Estimates, from a fitted model

# ML-estimated atomic volume [Å³]; ML-estimated fusion temperature [K]
rubidium titanium fluoride Rb2TiF6 = 16.4 849
Cu5P6Mg18O30 = 11.2 1668
LiBaIn3N4 = 15.1 1418
BaSb2F12 = 15.0 643
AlIn2Hg3AuSe8 = 27 1036
sodium tantalum bismuth oxide NaTa2Bi3O10 = 13.8 1452
K-V compound KV = 35 854
Ca2Zn0.1Mg4.9Si8O22F2 = 11.4 1645
TlH2C6S4O4N2 = 15.3 521
orthorhombic RhTeBrO3 (space group Pnma) = 17.0 995
K3CaO11F5 = 15.7 582
sodium calcium palladium fluoride Na6CaPdF12 = 13.0 922
K2PdC4Br4N4 = 24 435
cesium oxide Cs6O = 84 399
copper nickel phosphide CuNi2P2 = 12.3 1227
C4H4IO3 = 12.5 470